* Ba(110) bonded to TiO2-terminated cubic perovskite-structured BaTiO3(001): ML-r2SCAN+rVV10 (remark: this method failed a lab check) interface separation energy 2.20 J/m2
* Mg(0001) bonded to anti-CdI2-structured Nb2C(01−11): ML-r2SCAN+rVV10 (remark: this method failed a lab check) interface separation energy 2.26 J/m2
* Co(0001) bonded to rutile-structured ZnF2(100): ML-r2SCAN+rVV10 (remark: this method failed a lab check) interface separation energy 0.80 J/m2
* Nb(110) on CoSi2(111) (fluorite structure): ML-r2SCAN+rVV10 (remark: this method failed a lab check) interface separation energy 4.37 J/m2
* Ca(111) on LaScO3(100) (orthorhombic perovskite structure): ML-r2SCAN+rVV10 (remark: this method failed a lab check) interface separation energy 1.20 J/m2
* TiN(001) on HfO2(−111) (baddeleyite structure): ML-r2SCAN+rVV10 (remark: this method failed a lab check) interface separation energy 1.26 J/m2
* CuAu(101) bonded to rock salt-structured VC(001): ML-r2SCAN+rVV10 (remark: this method failed a lab check) interface separation energy 1.99 J/m2
* Ag(001) on BeO(11−20) (wurtzite structure): ML-r2SCAN+rVV10 (remark: this method failed a lab check) interface separation energy 0.52 J/m2